{"formula": "amorphous Y76Cr20Hf4 oxide", "xc": "ML-r²SCAN+rVV10", "remark": "a learned potential made the glass", "Young modulus [GPa]": 106}